V2CrAl (P4/mmm); ML-r2SCAN; elastic constant (C13): 73 GPa
Li2V4Ga13Cu2 (C2/m); ML-r2SCAN+U; elastic constant (C13): 50 GPa
Pa3Fe2Ni (P4/mmm); ML-r2SCAN; elastic constant (C13): 94 GPa
RbScS2 (R-3m); ML-r2SCAN+rVV10; elastic constant (C13): 30 GPa
Ag5In2Si (Immm); ML-r2SCAN; elastic constant (C13): 66 GPa
USn2As2Se2 (R-3m); ML-r2SCAN; elastic constant (C13): 24 GPa
Na3Li6MgPd2F24 (P-6c2); ML-r2SCAN; elastic constant (C13): 30 GPa
SrY3Te4 (Cmmm); ML-r2SCAN; elastic constant (C13): 47 GPa
Y2Br5 (P2_1/m); ML-r2SCAN+rVV10; elastic constant (C13): 12 GPa
C12H14N4S2 (P-1); ML-r2SCAN+rVV10; elastic constant (C13): 8 GPa
La8SiTeS6 (C2/m); ML-r2SCAN; elastic constant (C13): 53 GPa
Sr3Cu6Re4B8C3 (P-4m2); ML-r2SCAN; elastic constant (C13): 80 GPa
LaRhIn2 (Cmcm); ML-r2SCAN; elastic constant (C13): 80 GPa
Cu2Mg(AsO4)2 (P1); ML-r2SCAN; elastic constant (C13): 58 GPa
BaY2Mg6 (P6/mmm); ML-r2SCAN; elastic constant (C13): 19 GPa
CrAsP (C2/m); ML-r2SCAN; elastic constant (C13): 49 GPa
Y2Ga3Al (Cm); ML-r2SCAN; elastic constant (C13): 33 GPa
Ba2Ca3TaAl5 (P-6m2); ML-r2SCAN; elastic constant (C13): 20 GPa
YNi2GeSi (P21/m); ML-r2SCAN; elastic constant (C13): 107 GPa
Pd5AuB (P4/mmm); ML-r2SCAN; elastic constant (C13): 141 GPa
Cs2MnCl5 (I4mm); ML-r2SCAN+U+rVV10; elastic constant (C13): 9 GPa
ScV5Ru6 (Cmmm); ML-r2SCAN; elastic constant (C13): 171 GPa
BaSbF5 (P4/nmm); ML-r2SCAN+rVV10; elastic constant (C13): 25 GPa
Sr3WMo2O9 (C2); ML-r2SCAN+U; elastic constant (C13): 111 GPa
Rb2AsCl3F2 (P-1); ML-r2SCAN+rVV10; elastic constant (C13): 12 GPa
CsRbZn2Sb2 (P-3m1); ML-r2SCAN+rVV10 and r2SCAN; elastic constant (C13): 8 GPa
Ba6Hf5Pd2Se9F18 (P4_3); ML-r2SCAN+rVV10; elastic constant (C13): 36 GPa
CaYCuSe3 (Cmcm); ML-r2SCAN+rVV10; elastic constant (C13): 21 GPa
Sc2CdY (P4/mmm); ML-r2SCAN; elastic constant (C13): 45 GPa
BaCs2SnTe3S (P1); ML-r2SCAN+rVV10; elastic constant (C13): 12 GPa
beta-magnesium pyrovanadate; ML-r2SCAN; elastic constant (C13): 61 GPa
Mg4GeN3 (P6_3/mmc); ML-r2SCAN; elastic constant (C13): 38 GPa